Output of a DFT surrogate for materials that may not exist

| compound | functional | Schottky barrier to the conduction band [eV] |
|---|---|---|
| Cu (111) bonded to SiO2 (001) (α-cristobalite structure) | ML-r²SCAN+rVV10 with HSE06 band edges | 3.45 |